Properties predicted by machine learning for real and hypothetical materials

[ML-HSE06 + SOC] Ge0.65625Si0.34375/Ge0.71875Si0.28125, strained to Ge (001) (remark: this method failed a lab check): valence-band offset (Si0.34375Ge0.65625 minus Si0.28125Ge0.71875) = -0.03 eV
[ML-HSE06 + SOC] GaAs/Al0.875Ga0.125As0.9375P0.0625, strained to Zn0.625Cd0.375Se (001) (remark: this method failed a lab check): valence-band offset (GaAs minus Al0.875Ga0.125As0.9375P0.0625) = 0.53 eV
[ML-HSE06 + SOC] InP0.8125As0.1875/AlAs, strained to InP (001) (remark: this method failed a lab check): valence-band offset (InAs0.1875P0.8125 minus AlAs) = 0.06 eV
[ML-HSE06 + SOC] AlAs0.875Sb0.125/AlP on AlP0.625Sb0.375(001) (remark: this method failed a lab check): valence-band offset (AlAs0.875Sb0.125 minus AlP) = 0.49 eV